Rough figures, taken from calculations and perturbed at random

compound & space group & case & functional & remark & result \\
\hline
θ-Al2O3 & C2/m & Si_Al substitution beside Ga replacing an Al atom & approximate HSE06 & - & energy lowering upon pairing, Ga_Al(0) + Si_Al(-1) → Ga_Al–Si_Al(-1) 0.83 eV \\
bixbyite In2O3 & Ia-3 & complex of substitutional Hf on the In sublattice and an O interstitial & approximate HSE06 & - & binding energy with the Fermi level at the host's own trapped hole's level -0.61 eV \\
monoclinic HfO2 & - & 1NN complex of the Al-on-Hf substitution with substitutional Ca on the Hf site & approximate HSE06 & the host may rearrange around Al_Hf–Ca_Hf(-1) & -1/-3 level relative to the VBM 2.48 eV \\
bixbyite Y2O3 & - & nearest-neighbor pair of a missing O atom and N at an O site & approximate HSE06 & - & -1/-2 level, VBM-referenced 5.69 eV \\
tetragonal rutile SnO2 & - & substitutional antimony on the tin sublattice beside gallium on the tin site & approximate HSE06 & - & neutral binding energy 2.52 eV \\
B1 MgO & - & V_Mg vacancy beside Ga on the Mg site & approximate HSE06 & - & location of ε(0/-1) above the valence band edge 0.75 eV \\
GeO2 & P42/mnm & Ta(Ge) diffusing via V(Ge) in the -3 charge state, rutile & approximate r2SCAN & - & rate-limiting migration barrier (along [0 0 1]) 4.05 eV \\
Hf0.5Zr0.5O2 in hafnia's polar orthorhombic form, with Hf and Zr in alternate (001) planes & - & interstitial H atom directly beside the Ga_Hf substitutional defect & approximate HSE06 & - & binding energy (positive if they attract) (between neutral defects) 5.53 eV \\